Estimates, from a fitted model

# ML-estimated thermal conductivity [W/m·K]; ML-estimated highest phonon frequency [cm⁻¹]; ML-estimated Debye temperature Θ_D [kelvins]; ML-estimated modulus of rigidity [gigapascals]; ML-estimated bulk modulus K [GPa]
YPtSn = 18, 202, 264, 55, 118
YBiS = 15, 272, 211, 31.0, 66
CeSbS2N = 1.5, 609, 261, 30.5, 58
W4HfCl6 = 2.1, 394, 180, 20.9, 43.8
Cr5NaS8 = 2.4, 397, 356, 37.6, 74
LaSb0.11Bi0.89Te = 9, 150, 198, 29.7, 60
MgGeAs2 = 8, 313, 296, 27.4, 63
FeTaTe2 = 3.3, 254, 180, 22.8, 45.8
SrYbFeCuO5 = 4.3, 665, 399, 63, 117
CuPr2O2 (P-3m1, no. 164) = 11, 416, 304, 41.9, 92
KBr3 = 0.57, 238, 124, 4.73, 9.4
CsK7S4 = 1.6, 192, 220, 9.6, 21.0
Ti2PtSb3 = 10, 249, 290, 51, 114
Ir2GeS5 = 9, 450, 333, 61, 112
Pd2CsBr5 = 0.8, 258, 120, 6.4, 12.7
PdNb2O6 = 5.0, 862, 442, 62, 157